Surrogate-model predictions for materials that may not exist (not calculations)

At the ML-r2SCAN level, Fe2 Ru1 Zn6 (Immm, #71) shows a net moment of 0.011 μB per atom. At the ML-r2SCAN level, NbO(AsO4) (C2/c) shows a vibrational free energy (100 K) of 75.3 meV/atom. At the ML-HSE06 level, Ba4 F6 O1 (P2₁2₁2₁, #19) shows a birefringence of 0.006. According to ML-r2SCAN, As1 Ca1 Cr1 Ir2 (P4/nmm, #129) has an elastic constant (C44) of 63.6 GPa.